Neural-network predictions for materials that may not exist (not calculations)

ML-r²SCAN predicts that the (001) facet of orthorhombic Y3Si2O8Cl (#62) has a γ_surf of 1.0 J/m^2. ML-r2SCAN with hybrid band edges gives a-Sm2O3/GaAs (remark: a learned potential made the glass; this method failed a lab check; 4f levels left out) a conduction-band offset ΔEc (Sm2O3 relative to GaAs) of 1.6 eV. ML-HSE06 + SOC predicts that Hg0.0625Zn0.75Cd0.1875Se/Al0.5Ga0.5As0.9375Sb0.0625 on GaSb(001) (remark: this method failed a lab check) has a conduction-band edge of Al0.5Ga0.5As0.9375Sb0.0625 above that of Hg0.0625Zn0.75Cd0.1875Se of 0.3 eV. ML-r²SCAN predicts that the (-111) facet of triclinic Pr2Zr6TiIn3N7 (#1) has a r²SCAN adsorption energy of NH3 of -1.1 eV. ML-r2SCAN+U predicts that monoclinic KSn2O(HPO4)(PO4) (#11) has an electron effective mass of 0.5 mₑ. ML-r²SCAN predicts that orthorhombic Sr8O7(O2) (#71) has a static k value of 17. ML-r²SCAN predicts that an amorphous SiO2/HfO2 gate stack with 3.6×10¹⁴ cations/cm² in its 50% Dy–50% In oxide dipole layer (remark: a learned potential made the glass; this method failed a lab check; the HfO2 is largely crystalline) has a threshold voltage shift of -0.25 V. ML-r2SCAN+rVV10 gives zirconium phosphorus oxide glass (P/(Zr+P) = 0.19) (remark: a learned potential made the glass) an E of 113 GPa. ML-r2SCAN+U gives the interchange of one Lu atom and one Mo atom in monoclinic LuMoO3 (#11) (charge: 0) a formation energy of a close antisite pair of 1.9 eV. ML-r2SCAN+rVV10 gives BL FeCl2 (remark: this method failed a lab check) a work of separation W_sep of 0.21 J/m^2. ML-HSE predicts that the (010) facet of monoclinic ordered SnTe0.5S1.5 (#9) (from the bulk band edges) has an E_vac − E_VBM of 6.3 eV. ML-r2SCAN+rVV10 predicts that BL InGeSe3 (remark: this method failed a lab check) has a work of separation W_sep of 0.26 J/m^2. ML-r2SCAN+rVV10 gives NaSeO2 (P2/c) a predicted bandgap of 1.8 eV. ML-r2SCAN+rVV10 predicts that monoclinic ordered K0.5Na0.5V3In4 (#14) has a shear modulus of 27 GPa. ML-r2SCAN+rVV10 predicts that Ir (001) on TaSi2 (0001) (C40 type) (remark: this method failed a lab check) has a W_sep of 5.9 J/m^2. ML-r²SCAN gives orthorhombic La3SnMoPbS8 (#31) an ε_inf of 10.